Values estimated by a neural network for materials that may not exist (not calculations)

crystal & symmetry & system & method & ionization potential (IP) [eV] \\
\hline
triclinic PtSnO$_3$(CO$_3$) & No. 1 & (1 0 0) surface, from the bulk band edges & ML-HSE06 hybrid DFT & 8.6 \\
Cu2SiSeS2 & Pm & (10-1) surface, from the bulk band edges & ML-r²SCAN+rVV10 & 5.1 \\
(0 1 1) orthorhombic RbScSnS$_4$ surface & No. 74 & from the bulk band edges & ML-r2SCAN meta-GGA & 4.8 \\
(0 1 0) orthorhombic Y$_3$PS$_6$ surface & No. 36 & from the bulk band edges & ML-HSE06 hybrid DFT & 6.8 \\
N8H16CoO12 & P-1 & (001) surface, from the bulk band edges & ML-HSE06 hybrid DFT & 6.5 \\
(11-20) hexagonal Sn$_6$SeO$_8$ surface & No. 186 & from the bulk band edges & ML-HSE06 hybrid DFT & 5.7 \\
GdY2In3O9 & P63cm & (11-20) surface, from the bulk band edges & ML-r2SCAN meta-GGA & 5.9 \\
(0 2 1) triclinic NaMnCl$_3$·2H$_2$O surface & No. 2 & from the bulk band edges & ML-r²SCAN+U & 6.6 \\
(1 0 0) triclinic BiFe$_2$Br$_4$ surface & No. 2 & from the bulk band edges & ML-r²SCAN+rVV10 & 5.6 \\
(2 1 0) tetragonal Ga$_2$TeSe$_4$ surface & No. 87 & from the bulk band edges & ML-r²SCAN+rVV10 & 5.8 \\
(1 0 -2) triclinic Ge$_4$Se$_7$F$_2$ surface & No. 2 & from the bulk band edges & ML-HSE06 hybrid DFT & 6.9 \\
(0 1 0) orthorhombic Bi$_2$O$_3$ surface & No. 56 & from the bulk band edges & ML-HSE06 hybrid DFT & 6.0 \\
KB5O7(OH)2·H2O & P21/c & (100) surface, from the bulk band edges & ML-HSE06 hybrid DFT & 8.4 \\
(1 0 0) monoclinic CaHg$_3$O$_2$ surface & No. 12 & from the bulk band edges & ML-r2SCAN meta-GGA & 5.2 \\
Li2(OH)I & Pnma & (100) surface, from the bulk band edges & ML-HSE06 hybrid DFT & 6.9 \\
tetragonal Ce$_2$FeSe$_4$(210) & #87 & from the bulk band edges & ML-r2SCAN meta-GGA & 4.5 \\